These calculated values have been blurred a little, so none is exact

{"compound": "monoclinic HfO2", "space_group": "P21/c", "system": "Sn on Hf's site next to interstitial N", "method": "approximate HSE06 hybrid DFT", "remark": "N_i can rearrange into a lower defect", "binding energy of the complex ((Sn_Hf–Nᵢ)³⁺ formed from Sn_Hf⁰ + Nᵢ³⁺, positive means attraction) [eV]": 0.54}
{"compound": "Si", "system": "substitutional Pt neighboring the H interstitial (Pt_Si–Hᵢ)", "method": "approximate HSE06 hybrid DFT", "binding energy of the complex ((Pt_Si–Hᵢ)⁺ formed from Pt_Si⁰ + Hᵢ⁺, positive means attraction) [eV]": 1.28}
{"compound": "cubic O₃Sc₂", "system": "Al incorporated on the Sc sublattice neighboring N incorporated on the O sublattice (Al_Sc–N_O)", "method": "approximate HSE06 hybrid DFT", "binding energy of the complex ((Al_Sc–N_O)²⁺ formed from Al_Sc⁰ + N_O²⁺, positive means attraction) [eV]": 0.63}
{"compound": "wurtzite GaN", "space_group": "P63mc", "system": "Mn on Ga's site next to a vacancy of Ga", "method": "approximate HSE06 hybrid DFT", "binding energy of the complex ((Mn_Ga–V_Ga)⁻ formed from Mn_Ga⁰ + V_Ga⁻, positive means attraction) [eV]": 0.72}